Estimates, from a fitted model

Each compound, then its ML-estimated energy gap [eV]
Ba₂SnTe₂Se₂ is 1.3
CsCdAs is 0.54
Dy₀.₆₁Bi₀.₃₉VO₄ is 2.7
CeAl5BrO11 is 3.3
CsEu(SO₄)₂ is 2.9
RbMnCl₃ is 5.4
CsTm₂Ag₃Te₅ is 1.3
ZrSe₅ is 0.69
AgZnP₂HClS₇ is 2.7
Rb₄CuP₂Cl₁₂ is 2.2
Sr2ScAlO5 is 5.6
Si₀.₉Ge₀.₁C (P6₃mc, hexagonal) is 3.0
BP₀.₁N₀.₉ is 4.6
Cs₀.₁₅K₄.₈₅GaSe₄ is 2.7
GaCu₃O₃ is 2.0
Sr₈.₀₀₇Er₆.₃₅₉₂Ge₂.₀₄₃Bi₁.₅₈₉₈Se₂₄ is 1.7
Y1.8Ho0.2O3 is 5.7
NaBrO2 is 3.0
Ga₁.₃₇Sb₀.₆₃Se₀.₃ is 0.67
Sr₃P₀.₉₄B₁.₀₆S₂.₇₆ is 2.2
Cs₂O₆TeZr is 3.8
LuH2NO5 is 4.6
Tl₄CdSe₃ is 0.9
Zn₂InAgS₄ is 2.3
Te0.66PbSe0.34 is 0.26
Zn₃SiIN₃ is 3.3
Ba₈Ge₆BiS₁₈F₇ is 2.8
Mg4CdGe2S9 is 3.1
SBr₄ is 2.4
MgPbSeF is 1.6
Sc1.92Sm0.08Te3 is 0.48
GaAs₀.₈₈Bi₀.₁₂ is 0.71